A fitted model's guesses for materials that may not exist (not calculations).

Compound, Symmetry, Theory, Elastic stiffness constant C33 [GPa]
Zr12In8GaPt3, P-1, ML-DFT-r2SCAN, 177